compound & space group & case & functional & surface energy [J/m²] \\
\hline
Mg$_2$OsC$_2$ & Pnma & (011) surface plane & ML-DFT (r2SCAN) & 1.16 \\